Machine-learning estimates, not calculations

cubic LaPb3(111)/trigonal HfS2(0001) stack
functional: surrogate r²SCAN+rVV10
remark: this method failed a lab check: work of separation
work of interfacial separation: 0.61 J/m²

Zr(0001) on B-ended W2B(001) (CuAl2 structure)
functional: surrogate r²SCAN+rVV10
remark: this method has passed no lab check, and failed one on pairs that react
work of separation (WoS): 4.72 J/m²

Pnma Cd2GeAs4(001) on I-42d SiO2(110)
functional: surrogate r²SCAN+rVV10
work of interfacial separation: 1.03 J/m²

Pa-3 PdSb2(110) on I-42d AgAlSe2(101)
functional: surrogate r²SCAN+rVV10
remark: this method failed a lab check: work of separation
work of interfacial separation: 0.96 J/m²

B2 TiRe(100)/cubic SiC2N4(100) stack
functional: surrogate r²SCAN+rVV10
remark: this method failed a lab check: work of separation
work of interfacial separation: 2.17 J/m²

ZrSi2-type HfGe2(010)/tetragonal Dy2O2Te(102) stack
functional: surrogate r²SCAN+rVV10
remark: this method failed a lab check: work of separation
work of interfacial separation: 1.42 J/m²

trigonal Ta2C(10-10)/c-BN(110) stack
functional: surrogate r²SCAN+rVV10
remark: this method failed a lab check: work of separation
work of interfacial separation: 2.53 J/m²

tetragonal Pd4Se(110)/fcc Au(100) stack
functional: surrogate r²SCAN+rVV10
work of interfacial separation: 3.07 J/m²

trigonal Ti2O(10-10)/orthorhombic ScGe(111) stack
functional: surrogate r²SCAN+rVV10
work of interfacial separation: 3.27 J/m²

hcp Er(10-11)/cubic MgAu(110) stack
functional: surrogate r²SCAN+rVV10
work of interfacial separation: 2.31 J/m²

cubic LaNi2(111)/MoSi2-type TaNi2(112) stack
functional: surrogate r²SCAN+rVV10
work of interfacial separation: 3.44 J/m²

fcc Rh(100)/orthorhombic HfSi(110) stack
functional: surrogate r²SCAN+rVV10
work of interfacial separation: 5.07 J/m²